# Neural-network predictions for possibly hypothetical materials (not first-principles results)

Calculations on Pm-3m Cu3Au(100) on Fm-3m HfN(100) with ML-r²SCAN+rVV10 (remark: this method failed a lab check) yield a work per unit area to separate the interface into two free surfaces of 2.5 J m-2. Calculations on orthorhombic PbCl$_{2}$(100) with a cubic NbC(100) overlayer with ML-r²SCAN+rVV10 (remark: this method failed a lab check) yield a work per unit area to separate the interface into two free surfaces of 0.6 J m-2. Calculations on cubic HoRh(100) with a cubic Pd(111) overlayer with ML-r²SCAN+rVV10 (remark: this method failed a lab check) yield a work per unit area to separate the interface into two free surfaces of 4.2 J m-2. With ML-r²SCAN+rVV10, we obtain for cubic LiF(100) with a trigonal Tm$_{2}$O$_{2}$S(0001) overlayer (remark: this method failed a lab check) a work per unit area to separate the interface into two free surfaces of 0.6 J m-2. With ML-r²SCAN+rVV10, we obtain for F-43m InAs(100) on P21/m Zn3Mo2O9(001) (remark: this method failed a lab check) a work per unit area to separate the interface into two free surfaces of 0.7 J m-2. Calculations on monoclinic Lu$_{2}$WO$_{6}$(100) with a rhombohedral Bi(0001) overlayer with ML-r²SCAN+rVV10 (remark: this method failed a lab check) yield a work per unit area to separate the interface into two free surfaces of 0.5 J m-2. Calculations on orthorhombic Sr$_{3}$Sn$_{2}$O$_{7}$(100) with a tetragonal AgAlSe$_{2}$(101) overlayer with ML-r²SCAN+rVV10 (remark: this method failed a lab check) yield a work per unit area to separate the interface into two free surfaces of 0.9 J m-2. With ML-r²SCAN+rVV10, we obtain for tetragonal BaSe$_{3}$(100) with an orthorhombic AuSn$_{4}$(001) overlayer (remark: this method failed a lab check) a work per unit area to separate the interface into two free surfaces of 0.7 J m-2. Calculations on hexagonal YB$_{2}$(10$\bar{1}$1) with a cubic Nb$_{3}$Au(110) overlayer with ML-r²SCAN+rVV10 (remark: this method failed a lab check) yield a work per unit area to separate the interface into two free surfaces of 3.6 J m-2. With ML-r²SCAN+rVV10, we obtain for trigonal MgI$_{2}$(0001) with an orthorhombic SiS$_{2}$(110) overlayer (remark: this method failed a lab check) a work per unit area to separate the interface into two free surfaces of 0.1 J m-2. With ML-r²SCAN+rVV10, we obtain for cubic AlSb(111)B with a tetragonal Zr$_{2}$Ni(110) overlayer (remark: this method failed a lab check) a work per unit area to separate the interface into two free surfaces of 3.0 J m-2. With ML-r²SCAN+rVV10, we obtain for cubic PtAs$_{2}$(100) with a tetragonal TaMoN(001) overlayer (remark: this method failed a lab check) a work per unit area to separate the interface into two free surfaces of 1.6 J m-2. Calculations on tetragonal SnO(001) with a trigonal SrZn$_{2}$As$_{2}$(10$\bar{1}$1) overlayer with ML-r²SCAN+rVV10 (remark: this method failed a lab check) yield a work per unit area to separate the interface into two free surfaces of 0.4 J m-2. Calculations on tetragonal Ba$_{2}$SnO$_{4}$(001) with a hexagonal NbSe$_{2}$(0001) overlayer with ML-r²SCAN+rVV10 (remark: this method failed a lab check) yield a work per unit area to separate the interface into two free surfaces of 0.5 J m-2. Calculations on orthorhombic Ba$_{2}$ZnBi$_{2}$(010) with a cubic InAs(111)A overlayer with ML-r²SCAN+rVV10 (remark: this method failed a lab check) yield a work per unit area to separate the interface into two free surfaces of 0.8 J m-2. Calculations on cubic NbIr$_{3}$(111) with a tetragonal Sn(100) overlayer with ML-r²SCAN+rVV10 (remark: this method failed a lab check) yield a work per unit area to separate the interface into two free surfaces of 3.0 J m-2. Calculations on cubic TbTe(100) with a trigonal CaMg$_{2}$Sb$_{2}$(0001) overlayer with ML-r²SCAN+rVV10 (remark: this method failed a lab check) yield a work per unit area to separate the interface into two free surfaces of 0.8 J m-2. With ML-r²SCAN+rVV10, we obtain for orthorhombic Cu$_{2}$SnTe$_{3}$(010) with a hexagonal RhTe(10$\bar{1}$0) overlayer (remark: this method failed a lab check) a work per unit area to separate the interface into two free surfaces of 0.5 J m-2. With ML-r²SCAN+rVV10, we obtain for monoclinic LaTaO$_{4}$(011) with a cubic BaSe(100) overlayer (remark: this method failed a lab check) a work per unit area to separate the interface into two free surfaces of 0.6 J m-2. Calculations on tetragonal Zr$_{3}$Ge(110) with a rhombohedral Bi(01$\bar{1}$2) overlayer with ML-r²SCAN+rVV10 (remark: this method failed a lab check) yield a work per unit area to separate the interface into two free surfaces of 2.6 J m-2. Calculations on cubic Mg$_{2}$GeO$_{4}$(111) with a cubic Sr$_{3}$SnO(100) overlayer with ML-r²SCAN+rVV10 (remark: this method failed a lab check) yield a work per unit area to separate the interface into two free surfaces of 2.8 J m-2. With ML-r²SCAN+rVV10, we obtain for tetragonal AuI(001) with a cubic RuAl(100) overlayer (remark: this method failed a lab check) a work per unit area to separate the interface into two free surfaces of 1.9 J m-2. With ML-r²SCAN+rVV10, we obtain for tetragonal Ag$_{2}$BaSnS$_{4}$(100) with a cubic Au(111) overlayer, coincidence cell 2 (remark: this method failed a lab check) a work per unit area to separate the interface into two free surfaces of 0.9 J m-2. Calculations on hexagonal GaN(10$\bar{1}$0) with a rhombohedral Te$_{4}$O$_{9}$(0001) overlayer with ML-r²SCAN+rVV10 (remark: this method failed a lab check) yield a work per unit area to separate the interface into two free surfaces of 0.9 J m-2.